Neural-network predictions for possibly hypothetical materials (not first-principles results):

Formula, Space group, System, Functional, Remark, Result
Pt(100) on a ZnSnF6(01-12) substrate, -, -, ML-r2SCAN+rVV10 with HSE06 band edges, this method failed a lab check, φBn 0.38 eV
GaSb/Zn0.75Mg0.25S0.125Te0.875 interface on Al0.25Ga0.75P(001), -, -, ML-HSE06+SOC, this method failed a lab check, valence band offset of GaSb with respect to Zn0.75Mg0.25S0.125Te0.875 1.12 eV
glassy (ZnO)0.857(SnO2)0.122(In2O3)0.02, -, -, ML-r2SCAN+rVV10, a learned potential made the glass, per-atom formation energy -1.59 eV atom⁻¹
β-In1.25Al0.75O3/β-AlGaO3 interface on β-In0.25Ga1.75O3(010), -, -, an ML model of a dielectric-dependent hybrid+SOC, this method failed a lab check, conduction band offset of β-AlGaO3 with respect to β-Al0.75In1.25O3 1.27 eV
Al0.1875Ga0.8125P0.875Sb0.125/Ga0.5In0.5As interface on AlAs(001), -, -, ML-HSE06+SOC, this method failed a lab check, conduction band offset of In0.5Ga0.5As with respect to Al0.1875Ga0.8125P0.875Sb0.125 -0.45 eV
PbGa2Y2, Cmcm, -, ML-DFT-r2SCAN, -, free-carrier plasma frequency 3.03 eV
La2LuB3O9, P3, (01-12) surface, ML-DFT-r2SCAN, -, ionisation energy 6.02 eV
Sn2GaAu3, I4/mmm, -, ML-DFT-r2SCAN, -, rigidity modulus 16.5 GPa
V(110) on a Cr2AlC(0001) substrate, -, -, ML-r2SCAN+rVV10, this method failed a lab check, ideal work of separation (W_sep) 5.92 J/m2
In0.125Ga0.875As0.8125P0.1875/Al0.6875Ga0.3125As0.125P0.875 interface on AlAs0.9375Sb0.0625(001), -, -, ML-HSE06+SOC, this method failed a lab check, valence band offset of In0.125Ga0.875As0.8125P0.1875 with respect to Al0.6875Ga0.3125As0.125P0.875 0.55 eV
glassy (ZrO2)0.616(PbO)0.303(Y2O3)0.081, -, -, ML-r2SCAN with HSE06's shift, a learned potential made the glass; this method failed a lab check, estimated optical gap E_opt from Tauc extrapolation 3.62 eV
TlI7(131), Cmcm, -, ML-r2SCAN+rVV10, -, ionisation energy 6.02 eV